A fitted model's guesses for materials that may not exist.

Q: What does ML-r2SCAN give for ZrFe3Si2PtAu12(001) [P21/m, no. 11]?
A: The surface energy γ is 0.92 J/m^2.

Task: estimate the ML-PBEsol result for SnIn12MgLaCa(02-21) [P3, no. 143].
Answer: work function φ 3.86 eV

Task: estimate the ML-HSE06 result for a carbon-for-tellurium substitution in LaSrSbTe [R3m, no. 160] (remark: further charges may be stable).
Answer: (−/0) level relative to the valence band maximum 0.15 eV

Q: What does ML-PBEsol give for Zn3Ni2Sc3 [P4/nbm, no. 125]?
A: The shear modulus is 36.7 GPa.

Task: estimate the ML-r2SCAN result for Ag3Zn9Al3B2S18(01-1) [P1, no. 1].
Answer: surface energy γ 0.46 J/m^2

Q: What does ML-r2SCAN give for Al2Mn5Si3 [Pmm2, no. 25]?
A: The ΔE_f is -0.26 eV per atom.

Q: What does ML-r2SCAN and HSE06 give for Be8Sc8CaSr7B8O40 [C2/c, no. 15]?
A: The ε_s is 14.1.

Task: estimate the ML-r2SCAN result for ScLaSe2(10-14) [R3m, no. 160].
Answer: surface energy γ 0.67 J/m^2

Q: What does ML-r2SCAN+rVV10 give for Zn2NOF5 [Cc, no. 9]?
A: The estimated energy gap is 2.53 eV.

Task: estimate the ML-r2SCAN+rVV10 result for the (001) surface of Bi2Si2O7 [P21/m].
Answer: valence band maximum below the vacuum level 5.15 eV

Q: What does an ML model of a dielectric-dependent hybrid with spin–orbit coupling give for the β-Ga0.75Al1.25O3/β-Al0.75In0.5Ga0.75O3 heterojunction, (−201) orientation, at the in-plane lattice constant of β-Ga2O3 (remark: this method failed a lab check)?
A: The band offset VBM(first layer) − VBM(second layer) is -0.57 eV.

Q: What does ML-r2SCAN give for the interface between HfZn2 and AlP (001)?
A: The interfacial energy is 0.51 J/m^2.

Q: What does ML-r2SCAN give for amorphous SiO2/HfO2 with an oxide layer of 50% Mg and 50% V, at 10.9×10¹⁴ cations/cm² (remark: a learned potential made the glass; this method failed a lab check; the HfO2 is largely crystalline)?
A: The V_th shift is -0.202 V.

Task: estimate the ML-r2SCAN+rVV10 result for CsAsS3 [Fm-3, no. 202].
Answer: compression modulus 13.9 GPa

Task: estimate the ML-r2SCAN+rVV10 result for an isolated Mg solute atom in carbon [P63/mmc, no. 194].
Answer: E_sol relative to the pure solute element 6.45 eV

Q: What does ML-r2SCAN give for melt-quenched amorphous SiO2-GeO2-B2O3 (molar ratio 82.1:15.4:2.6) (remark: a learned potential made the glass)?
A: The ε(0) is 3.98.

Q: What does ML-r2SCAN with HSE06 band edges give for a cadmium monovacancy in CdCu2GeTe2S2 [C2, no. 5] (Δμ at the growth limit of lowest defect ΔH_f) (remark: further charges may be stable)?
A: The energy of defect formation with the Fermi level at the gap centre is 0.76 eV.

Task: estimate the ML-r2SCAN with HSE06 band edges result for RhSn on 3C-SiC(110) (remark: this method failed a lab check).
Answer: Φ_Bn 0.74 eV

Task: estimate the ML-r2SCAN result for Ga2Zr5Sb [P2/m, no. 10].
Answer: intraband plasma frequency 2.54 eV

Q: What does ML-r2SCAN give for PtDyP [P63/mmc, no. 194]?
A: The ΔE_f is -1.54 eV per atom.

Q: What does ML-r2SCAN give for the interface between Co2Si and Si (111), with segregated Ti?
A: The interfacial energy is -0.02 J/m^2.

Q: What does ML-r2SCAN give for Ag5LaBa2Se6 [C2/m, no. 12]?
A: The hole eff. mass is 0.83 m0.

Q: What does ML-r2SCAN+rVV10 give for amorphous Hf43Al21La18Cu18 oxide (remark: a learned potential made the glass)?
A: The E_form is -3.33 eV per atom.

Q: What does ML-r2SCAN+rVV10 with HSE06 band edges give for Pm-3m HfIr3(110) on I222 Ag2BaSnSe4(010) (remark: this method failed a lab check)?
A: The Φ_Bn is 0.90 eV.